Predictions of a model fitted to DFT

ML-r2SCAN with HSE06's shift gives amorphous Mo53La47 oxide (remark: a learned potential made the glass; this method failed a lab check) an estimated Tauc gap of 4.22 eV.

ML-r2SCAN with HSE06's shift predicts that amorphous P68Al26Sr6 oxide (remark: a learned potential made the glass; this method failed a lab check) has an estimated Tauc gap of 7.50 eV.

ML-r2SCAN with HSE06's shift predicts that amorphous Ge31Sb16Te53 (remark: a learned potential made the glass; this method failed a lab check) has an estimated Tauc gap of 0.46 eV.

ML-r2SCAN with HSE06's shift predicts that non-crystalline Ti–Ba–Al–Zr–O (13.3 at.% Ti, 10.3 at.% Ba, 8 at.% Al, 6.5 at.% Zr and 61.9 at.% O) (remark: a learned potential made the glass; this method failed a lab check) has an estimated Tauc gap of 4.66 eV.

ML-r2SCAN with HSE06's shift predicts that non-crystalline Si–Zr–O (21 at.% Si, 12.3 at.% Zr and 66.7 at.% O) (remark: a learned potential made the glass; this method failed a lab check) has an estimated Tauc gap of 5.77 eV.

ML-r2SCAN with HSE06's shift gives non-crystalline AgGeSbSe (atomic ratio Ag:Ge:Sb:Se = 7:14:8:71) (remark: a learned potential made the glass; this method failed a lab check) an estimated Tauc gap of 1.30 eV.

ML-r2SCAN with HSE06's shift gives non-crystalline Si–Ti–Sc–Hf–O (19.8 at.% Si, 6.5 at.% Ti, 5.1 at.% Sc, 2.7 at.% Hf and 65.8 at.% O) (remark: a learned potential made the glass; this method failed a lab check) an estimated Tauc gap of 4.66 eV.

ML-r2SCAN with HSE06's shift predicts that non-crystalline Si–Y–O–N (31.9 at.% Si, 6.5 at.% Y, 37.6 at.% O and 24 at.% N) (remark: a learned potential made the glass; this method failed a lab check) has an estimated Tauc gap of 4.95 eV.

ML-r2SCAN with HSE06's shift gives non-crystalline SnGaGeTe (atomic ratio Sn:Ga:Ge:Te = 11:7:31:51) (remark: a learned potential made the glass; this method failed a lab check) an estimated Tauc gap of 0.36 eV.

ML-r2SCAN with HSE06's shift gives non-crystalline Hf–Si–O–N (28 at.% Hf, 9.9 at.% Si, 34.8 at.% O and 27.3 at.% N) (remark: a learned potential made the glass; this method failed a lab check) an estimated Tauc gap of 3.65 eV.

ML-r2SCAN with HSE06's shift predicts that amorphous Sb24Te35Ga41 (remark: a learned potential made the glass; this method failed a lab check) has an estimated Tauc gap of 0.63 eV.

ML-r2SCAN with HSE06's shift gives non-crystalline Ti–Ta–Si–O (18.9 at.% Ti, 7.7 at.% Ta, 5.4 at.% Si and 67.9 at.% O) (remark: a learned potential made the glass; this method failed a lab check) an estimated Tauc gap of 4.24 eV.

ML-r2SCAN with HSE06's shift gives amorphous Si80Ca20 oxynitride with 32% N (remark: a learned potential made the glass; this method failed a lab check) an estimated Tauc gap of 5.46 eV.

ML-r2SCAN with HSE06's shift predicts that non-crystalline Ti–Al–Hf–O (16.7 at.% Ti, 13.1 at.% Al, 5.7 at.% Hf and 64.5 at.% O) (remark: a learned potential made the glass; this method failed a lab check) has an estimated Tauc gap of 4.21 eV.

ML-r2SCAN with HSE06's shift gives non-crystalline Hf–Ta–Zr–O (18.9 at.% Hf, 7.4 at.% Ta, 5.8 at.% Zr and 67.9 at.% O) (remark: a learned potential made the glass; this method failed a lab check) an estimated Tauc gap of 4.95 eV.

ML-r2SCAN with HSE06's shift predicts that non-crystalline ZnAsTeS (atomic ratio Zn:As:Te:S = 25:5:45:25) (remark: a learned potential made the glass; this method failed a lab check) has an estimated Tauc gap of 0.91 eV.

ML-r2SCAN with HSE06's shift gives amorphous Bi42Mo25Al19Sc14 oxide (remark: a learned potential made the glass; this method failed a lab check) an estimated Tauc gap of 3.66 eV.

ML-r2SCAN with HSE06's shift predicts that non-crystalline Al–Hf–O–N (24 at.% Al, 15.3 at.% Hf, 48.5 at.% O and 12.1 at.% N) (remark: a learned potential made the glass; this method failed a lab check) has an estimated Tauc gap of 4.43 eV.

ML-r2SCAN with HSE06's shift predicts that amorphous Pb47La24Ti24W5 oxide (remark: a learned potential made the glass; this method failed a lab check) has an estimated Tauc gap of 3.20 eV.

ML-r2SCAN with HSE06's shift gives non-crystalline SiTeS (atomic ratio Si:Te:S = 38:41:21) (remark: a learned potential made the glass; this method failed a lab check) an estimated Tauc gap of 1.50 eV.

ML-r2SCAN with HSE06's shift gives non-crystalline AgS (atomic ratio Ag:S = 36:64) (remark: a learned potential made the glass; this method failed a lab check) an estimated Tauc gap of 1.16 eV.

ML-r2SCAN with HSE06's shift gives amorphous Hf53Sc27Lu20 oxide (remark: a learned potential made the glass; this method failed a lab check) an estimated Tauc gap of 5.45 eV.

ML-r2SCAN with HSE06's shift predicts that amorphous Zr77La23 oxynitride with 50% N (remark: a learned potential made the glass; this method failed a lab check) has an estimated Tauc gap of 2.99 eV.

ML-r2SCAN with HSE06's shift predicts that amorphous Ta37Si33Pb21Al9 oxide (remark: a learned potential made the glass; this method failed a lab check) has an estimated Tauc gap of 4.68 eV.